{"compound": "Li3Mg2NpS6", "space_group": "C2/m", "method": "ML-r2SCAN", "remark": "without LO-TO splitting", "top zone-centre optical mode [cm-1]": 369}